{"compound": "rhombohedral RbDyO2 (0001) covered by orthorhombic ZrSi (010)", "method": "ML-r2SCAN+rVV10", "remark": "this method failed a lab check", "work of separation per unit area [J m-2]": 0.35}
{"compound": "hexagonal Pt2Ge (10-11) covered by trigonal PtSe2 (0001)", "method": "ML-r2SCAN+rVV10", "remark": "this method failed a lab check", "work of separation per unit area [J m-2]": 1.17}
{"compound": "monoclinic Te2O5 (100) covered by cubic CaS (100), fit 3", "method": "ML-r2SCAN+rVV10", "remark": "this method failed a lab check", "work of separation per unit area [J m-2]": 0.96}
{"compound": "cubic SnTe (110) covered by tetragonal SrMoO4 (101)", "method": "ML-r2SCAN+rVV10", "remark": "this method failed a lab check", "work of separation per unit area [J m-2]": 0.40}
{"compound": "cubic Mg2Ge (111) covered by rhombohedral NiS (02-21)", "method": "ML-r2SCAN+rVV10", "remark": "this method failed a lab check", "work of separation per unit area [J m-2]": 1.28}
{"compound": "cubic Ni (111) covered by orthorhombic TaB (010)", "method": "ML-r2SCAN+rVV10", "remark": "this method failed a lab check", "work of separation per unit area [J m-2]": 5.32}
{"compound": "P63/mcm Hf5Ge3(0001) on I4/mmm Bi2O2Te(101)", "method": "ML-r2SCAN+rVV10", "remark": "this method failed a lab check", "work of separation per unit area [J m-2]": 3.12}
{"compound": "cubic InP (110) covered by trigonal Mg3Nb6O11 (01-12)", "method": "ML-r2SCAN+rVV10", "remark": "this method failed a lab check", "work of separation per unit area [J m-2]": 1.32}
{"compound": "Pnnm PtGe2(101) on I4/mcm Ba3SiO5(112), fit 2", "method": "ML-r2SCAN+rVV10", "remark": "this method failed a lab check", "work of separation per unit area [J m-2]": 0.78}
{"compound": "hexagonal Be (0001) covered by cubic PbSe (100)", "method": "ML-r2SCAN+rVV10", "remark": "this method failed a lab check", "work of separation per unit area [J m-2]": 0.77}
{"compound": "R-3m RbSmO2(0001) on C2/c SrAl4O7(110)", "method": "ML-r2SCAN+rVV10", "remark": "this method failed a lab check", "work of separation per unit area [J m-2]": 0.49}
{"compound": "Fd-3m ZrMo2(100) on Fm-3m Cu(100), fit 3", "method": "ML-r2SCAN+rVV10", "remark": "this method failed a lab check", "work of separation per unit area [J m-2]": 3.68}